# Approximate values from a learned model for materials that may not exist (not calculations)

compound & space group & functional & cohesion energy [eV per atom] \\
\hline
CaGe$_{3}$Rh$_{4}$ & No. 166 & ML-r2SCAN & 5.09 \\
VAuCu$_{3}$ & No. 63 & ML-r2SCAN & 3.96 \\
Ti$_{8}$Be$_{17}$Pt$_{9}$Au$_{3}$ & No. 113 & ML-r2SCAN & 5.17 \\
Ti$_{3}$Bi$_{14}$Se$_{2}$S$_{4}$ & No. 25 & ML-r2SCAN & 3.17 \\
Fr2CsHg3Br6Cl3 & Pmc21 & ML-r2SCAN+rVV10 & 2.47 \\
CsTi$_{9}$C$_{6}$O$_{6}$ & No. 12 & ML-r2SCAN & 6.75 \\
Ac$_{2}$SbAs & No. 194 & ML-r2SCAN & 4.79 \\
YRh$_{18}$Ba$_{10}$B$_{8}$ & No. 127 & ML-r2SCAN & 5.15 \\
CaSr2I6 & C2/m & ML-r2SCAN+rVV10 & 3.51 \\
VTc$_{2}$Ge & No. 225 & ML-r2SCAN+rVV10 & 6.00 \\
Sr3SbP & P21/c & ML-r2SCAN+rVV10 & 3.65 \\
SrLi$_{2}$Al$_{2}$Ga$_{2}$Fe$_{8}$ & No. 107 & ML-r2SCAN & 3.72 \\